A fitted model's guesses for real and hypothetical materials.

* CaxPb1−xHfO3 (x = 0.5)/NaNbO3 heterojunction, pseudomorphic on LaScO3(001): an ML model of a dielectric-dependent hybrid + SOC (remark: this method failed a lab check) band offset CBM(NaNbO3) − CBM(Ca0.5Pb0.5HfO3) -2.16 eV
* Sc-Ga compound Sc5Ga2 (C2/c), (111) slab: ML-DFT-r2SCAN vacuum work function 3.17 eV